# Output of a DFT surrogate for real and hypothetical materials (not calculations)

[ML-HSE06 hybrid DFT] Y12Pa3MoO27N (P1, triclinic): formation energy per atom = -3.54 eV atom⁻¹
[ML-r2SCAN meta-GGA] FePdOTe (P4/nmm, tetragonal) (remark: without LO-TO splitting): highest Γ-point phonon frequency = 498 cm^-1
[ML-r2SCAN meta-GGA] MgB2C2 (Pbcm, orthorhombic) (remark: without LO-TO splitting): highest Γ-point phonon frequency = 1264 cm^-1
[an ML model of a dielectric-dependent hybrid+SOC] PbTiO3/SrZr0.25Sn0.75O3 heterostructure on CaZrO3(001) (remark: this method failed a lab check): conduction band discontinuity ΔEc (positive if higher in the second layer) = 1.46 eV
[ML-r²SCAN+U] V2Si2O8(OH)2·H2O (P-1, triclinic): formation energy per atom = -2.13 eV atom⁻¹
[ML-r²SCAN+rVV10] Sr2SeS(100) slab (C2, monoclinic): E_vac − E_VBM = 4.80 eV
[ML-HSE06 hybrid DFT] Ga2TeLi12O24 (Imm2, orthorhombic): estimated band gap = 4.38 eV
[ML-r2SCAN meta-GGA] ZrVRh6 (P4/mmm, tetragonal): formation energy per atom = -0.57 eV atom⁻¹
[ML-r²SCAN+rVV10] non-crystalline Ge0.45Te0.18Se0.37 (remark: a learned potential made the glass): formation energy per atom = -0.07 eV atom⁻¹
[ML-r2SCAN meta-GGA] NdZn5(100) slab (Pmmn, orthorhombic): work function φ = 3.94 eV
[ML-r²SCAN+U and HSE06] PdCoAs2O7 (P1, triclinic): electronic contribution to the dielectric constant = 3.93
[ML-r2SCAN meta-GGA] AlAu on amorphous Al2O3 with 4.5 O/nm² between them (remark: a learned potential made the glass; this method failed a lab check): effective gate work function φm,eff = 4.30 eV
[ML-r2SCAN meta-GGA] Ca3Cu2Si7Pd3Pt6 (P1, triclinic): formation energy per atom = -0.83 eV atom⁻¹
[ML-r²SCAN+rVV10 with HSE06 band edges] hexagonal K3Sb(0001) covered by face-centered cubic Ag(111) (remark: this method failed a lab check): Schottky barrier Φn = 0.01 eV
[ML-r²SCAN+rVV10] NaSr2SbTe (P4/nmm, tetragonal): G = 20.2 GPa
[ML-r²SCAN+rVV10 with HSE06 band edges] tetragonal Ba2SnO4(001) covered by hexagonal NdGa2(0001), fit 2 (remark: this method failed a lab check; 4f levels left out): Schottky barrier Φn = 0.56 eV
[ML-r²SCAN with HSE06 band edges] In7GaO12 (C2/c, monoclinic), I incorporated on the Ga sublattice, growth conditions giving the lowest defect formation energy (remark: further charges may be stable): formation energy ΔEf with the Fermi level at the center of the bandgap = 2.44 eV
[ML-HSE06+SOC] Zn0.0625Cd0.5625Mg0.375Te/Cd0.5Mg0.5Te on ZnTe(001) (remark: this method failed a lab check): valence band discontinuity ΔEv (positive if higher in the first layer) = 0.08 eV
[ML-r²SCAN+rVV10] Cs2CeSe3 (Cmcm): effective mass (holes) = 1.85 mₑ
[ML-r²SCAN+rVV10] Cu2CdSiS4 (P-1, triclinic): electron effective mass = 0.246 mₑ
[ML-r2SCAN meta-GGA] Fe4LiSiTa2(101) slab (I4/mcm, tetragonal): work function φ = 3.84 eV
[an ML model of the study of adsorption in HSE06+D4 (starting from r²SCAN's structures)] PtMg(101) slab (P4/mmm, tetragonal): ΔE_ads of N (HSE06-D4) = 0.90 eV
[ML-HSE06+SOC] MgS/In0.125Ga0.875As heterostructure on GaAs(001) (remark: this method failed a lab check): valence band discontinuity ΔEv (positive if higher in the first layer) = -2.43 eV
[ML-r2SCAN meta-GGA] Zr3Nb2Os3 (P6_3/mcm, hexagonal): incompressibility = 206 GPa
[ML-r²SCAN+rVV10] PuFe6O12 (R-3, rhombohedral): formation energy per atom = -1.90 eV atom⁻¹
[ML-r2SCAN meta-GGA] CaZr4Ga2H6 (P4/mmm, tetragonal): incompressibility = 102 GPa
[ML-r2SCAN meta-GGA] Ca4GeSi (Cmmm, orthorhombic): formation energy per atom = -0.51 eV atom⁻¹
[ML-r²SCAN+rVV10 with HSE06 band edges] I4/mmm ZrAl3(001) on I4/mmm Li2CN2(101) (remark: this method failed a lab check): Schottky barrier Φn = 1.79 eV
[ML-r2SCAN meta-GGA] MoRh3/GaSb(001): energy per unit interface area = 0.37 J/m²
[ML-r2SCAN meta-GGA] Ti8Zn15Ga4Ag2Sn (P4mm, tetragonal): G = 58 GPa
[ML-r2SCAN meta-GGA] non-crystalline ZrSiSrOxNy (Zr:Si:Sr = 52:40:8, O:N = 52:48) (remark: a learned potential made the glass): low-frequency dielectric constant = 17.8
[ML-r²SCAN, quasi-harmonic to first order] Al2Cr9B12MoN (R3m, rhombohedral): r²SCAN orientation-averaged coefficient of linear thermal expansion at 300 K = 6.2 ×10⁻⁶ K⁻¹